a-Al$_{0.62}$Ba$_{0.34}$Si$_{0.04}$O$_{0.55}$N$_{0.53}$ by ML-r²SCAN with HSE06's shift (remark: a learned potential made the glass; this method failed a lab check) -> refractive index at 633 nm 1.971
a-B$_2$O$_3$-SiO$_2$-Al$_2$O$_3$-ZnO (molar ratio 23.7:43.2:20.1:12.9) by ML-r²SCAN with HSE06's shift (remark: a learned potential made the glass; this method failed a lab check) -> refractive index at 633 nm 1.536
a-La$_2$O$_3$-SiO$_2$-HfO$_2$ (molar ratio 39.9:35:25.2) by ML-r²SCAN with HSE06's shift (remark: a learned potential made the glass; this method failed a lab check) -> refractive index at 633 nm 1.942
amorphous Ge50Zn23W17In10 oxide by ML-r²SCAN with HSE06's shift (remark: a learned potential made the glass; this method failed a lab check) -> refractive index at 633 nm 1.838
amorphous La58Zr32Al10 oxide by ML-r²SCAN with HSE06's shift (remark: a learned potential made the glass; this method failed a lab check) -> refractive index at 633 nm 2.066
a-P$_2$O$_5$-GeO$_2$-TiO$_2$ (molar ratio 25.8:37.7:36.5) by ML-r²SCAN with HSE06's shift (remark: a learned potential made the glass; this method failed a lab check) -> refractive index at 633 nm 1.764
a-Bi$_2$O$_3$-PbO-TiO$_2$ (molar ratio 46:36.5:17.5) by ML-r²SCAN with HSE06's shift (remark: a learned potential made the glass; this method failed a lab check) -> refractive index at 633 nm 2.351
amorphous Si66Pb34 oxide by ML-r²SCAN with HSE06's shift (remark: a learned potential made the glass; this method failed a lab check) -> refractive index at 633 nm 1.768
a-HfO$_2$-ZrO$_2$-La$_2$O$_3$ (molar ratio 50.8:43.4:5.8) by ML-r²SCAN with HSE06's shift (remark: a learned potential made the glass; this method failed a lab check) -> refractive index at 633 nm 2.125
amorphous Fe36Sr30B29In5 oxide by ML-r²SCAN with HSE06's shift (remark: a learned potential made the glass; this method failed a lab check) -> refractive index at 633 nm 1.783
a-SiO$_2$-Na$_2$O-CaO-La$_2$O$_3$ (molar ratio 65.4:19.8:11.1:3.7) by ML-r²SCAN with HSE06's shift (remark: a learned potential made the glass; this method failed a lab check) -> refractive index at 633 nm 1.562
a-La$_{0.52}$B$_{0.26}$Si$_{0.22}$O$_{1.07}$N$_{0.36}$ by ML-r²SCAN with HSE06's shift (remark: a learned potential made the glass; this method failed a lab check) -> refractive index at 633 nm 1.987